Predictions of a model fitted to DFT for possibly hypothetical materials (not calculations)

Crystal & Space group & Functional & Bulk modulus B [GPa] \\
\hline
NbSnFeB$_2$ & I$\bar{4}$m2 & ML-DFT-r2SCAN & 145 \\
Sr$_2$Cu$_3$Au & Fmmm & ML-DFT-r2SCAN & 54 \\
C$_{10}$H$_{18}$N$_4$O$_4$S$_3$ & P$\bar{1}$ & ML-r2SCAN+rVV10 & 14.2 \\
AgZn$_2$Ga$_3$ & P4/mmm & ML-DFT-r2SCAN & 76 \\
SrCaPd$_6$ & Pm$\bar{3}$m & ML-DFT-r2SCAN & 104 \\
Sr$_4$AlSn$_3$Au$_{12}$ & Cmcm & ML-DFT-r2SCAN & 76 \\
Gd$_2$HgO$_4$ & P$\bar{3}$m1 & ML-r2SCAN+U & 114 \\
Hf$_3$Mg$_2$Pa$_3$O$_{14}$ & P2/c & ML-DFT-r2SCAN & 185 \\
Ba$_2$Ti$_2$O$_5$ & P4/mmm & ML-DFT-r2SCAN & 138 \\
BaInBSe2S2 & P1 & ML-r2SCAN+rVV10 & 35.0 \\
NaScTi2Se2S4 & C2/m & ML-r2SCAN+rVV10 & 35.5 \\
Hf26O49Se3 & P1 & ML-DFT-r2SCAN & 190 \\